(110)-oriented Ni2 S1 Se1 surface (P-4m2)
functional: ML-r²SCAN
surface energy per unit area: 0.54 J/m^2

Ag2 Cl2 O6 Se2 Zr1 (Cmce), N substituting for O (N(O))
functional: ML-HSE06
remark: further charges may be stable
E(-/0) - E_VBM: 1.12 eV

Au6 Mn1 Nb1 Pt1 (P42/mnm)
functional: ML-r²SCAN
elastic shear modulus: 36.9 GPa

S1 Se3 Si2 (Cm), N substituting for Se (N(Se)), optimal growth conditions for forming the defect
functional: ML-r²SCAN+rVV10 with HSE06 band edges
remark: further charges may be stable
defect formation enthalpy with the Fermi energy at midgap: 2.26 eV